Estimated by a model fitted to DFT

Task: estimate the estimated r2SCAN+rVV10 result for P4mm PbTiO3(210) on I4/mmm Bi2O2Te(103).
Answer: work of separation W_sep 1.2 J/m²

Q: What does estimated r2SCAN+rVV10 give for NdPt₂(111) [Fd-3m] covered by NbN(100) [Fm-3m]?
A: The work of separation W_sep is 2.25 J/m².

Task: estimate the estimated r2SCAN+rVV10 result for Fd-3m ZnAl2O4(110) on Fm-3m NaBr(110).
Answer: work of separation W_sep 0.71 J/m²

Q: What does estimated r2SCAN+rVV10 give for V(110) [Im-3m] covered by LuMg(100) [Pm-3m]?
A: The work of separation W_sep is 3.18 J/m².

Q: What does estimated r2SCAN+rVV10 give for WB₂(0001) [P6₃/mmc] covered by W₂C(010) [Pbcn]?
A: The work of separation W_sep is 5.95 J/m².

Task: estimate the estimated r2SCAN+rVV10 result for GeSe(100) [Pnma] covered by ThIr₅(11-21) [P6/mmm] (remark: this method failed a lab check: work of separation).
Answer: work of separation W_sep 2.23 J/m²

Task: estimate the estimated r2SCAN+rVV10 result for LuTaO₄(11-1) [P2/c] covered by Pd₂Ge(10-10) [P-62m] (remark: this method failed a lab check: work of separation).
Answer: work of separation W_sep 0.82 J/m²

Q: What does estimated r2SCAN+rVV10 give for PbTiO₃(100) [P4mm] covered by ScGe₂(021) [Cmcm] (remark: this method failed a lab check: work of separation)?
A: The work of separation W_sep is 1.37 J/m².

Task: estimate the estimated r2SCAN+rVV10 result for Na(110) [Im-3m] covered by SrMg(110) [Pm-3m].
Answer: work of separation W_sep 0.7 J/m²

Q: What does estimated r2SCAN+rVV10 give for TaSi₂(10-10) [P6₄22] covered by W₅Si₃(110) [I4/mcm]?
A: The work of separation W_sep is 4.07 J/m².

Q: What does estimated r2SCAN+rVV10 give for Co(0001) on MgB2(10−11) (aluminium diboride structure) (remark: this method has passed no lab check, and failed one on pairs that react)?
A: The work of separation W_sep is 3.96 J/m².

Task: estimate the estimated r2SCAN+rVV10 result for Ba₂ZnAs₂(010) [Ibam] covered by Y₂GeO₅(10-1) [C2/c].
Answer: work of separation W_sep 1.09 J/m²

Task: estimate the estimated r2SCAN+rVV10 result for P63/mmc PdTe(0001) on P42/mnm MoO2(001).
Answer: work of separation W_sep 1.47 J/m²

Q: What does estimated r2SCAN+rVV10 give for Ni₂Si(101) [Pnma] covered by HfRu(110) [Pm-3m]?
A: The work of separation W_sep is 4.2 J/m².

Task: estimate the estimated r2SCAN+rVV10 result for the Ni(001)/PbWO₄(101) (scheelite structure) interface (remark: this method failed a lab check: a work of adhesion's change between two substrates).
Answer: work of separation W_sep 1.02 J/m²

Task: estimate the estimated r2SCAN+rVV10 result for AgScSe₂(0001) [P-3m1] covered by ZrGe(001) [Pnma] (remark: this method failed a lab check: work of separation).
Answer: work of separation W_sep 1.76 J/m²

Task: estimate the estimated r2SCAN+rVV10 result for P-421c Pd4Se(001) on P4/nmm Ta2Se(001).
Answer: work of separation W_sep 1.49 J/m²

Task: estimate the estimated r2SCAN+rVV10 result for GaF₃(01-12) [R-3c] covered by Zn(10-10) [P6₃/mmc] (remark: this method failed a lab check: work of separation).
Answer: work of separation W_sep 0.57 J/m²

Q: What does estimated r2SCAN+rVV10 give for KMgF₃(110) [Pm-3m] covered by Cu₂CdGeSe₄(001) [I-42m]?
A: The work of separation W_sep is 0.35 J/m².

Q: What does estimated r2SCAN+rVV10 give for Pm-3n Nb3Sn(100) on P4/nmm SmSF(001) (remark: this method failed a lab check: work of separation)?
A: The work of separation W_sep is 2.08 J/m².

Q: What does estimated r2SCAN+rVV10 give for Ac(111) [Fm-3m] covered by Sn(110) [I4₁/amd]?
A: The work of separation W_sep is 2.05 J/m².

Q: What does estimated r2SCAN+rVV10 give for the K(110)/V-terminated VB₂(0001) (aluminium diboride structure) interface (remark: this method has passed no lab check, and failed one on pairs that react)?
A: The work of separation W_sep is 0.82 J/m².

Task: estimate the estimated r2SCAN+rVV10 result for P-6m2 MoC(11-20) on P-62m Pt2Ge(11-21).
Answer: work of separation W_sep 3.6 J/m²

Task: estimate the estimated r2SCAN+rVV10 result for HfSe₂(0001) [P-3m1] covered by OsAl₂(001) [I4/mmm].
Answer: work of separation W_sep 0.99 J/m²